ML-r2SCAN predicts that BaHfWO<sub>6</sub> (space group C2) has a shear modulus of 38.5 GPa.
ML-r2SCAN with HSE06 band edges predicts that YS on β-Ga2O3(100) (remark: this method failed a lab check) has an electron barrier of 0.11 eV.